Estimated by a model fitted to DFT

Q: What does estimated r2SCAN+rVV10 give for a Cs2S3(110)/Se(10-10) junction?
A: The work of separation W_sep is 0.3 J m⁻².

Q: What does estimated r2SCAN+rVV10 give for a Ti2C(111)/B6As(01-12) junction (remark: this method failed a lab check: work of separation)?
A: The work of separation W_sep is 5 J m⁻².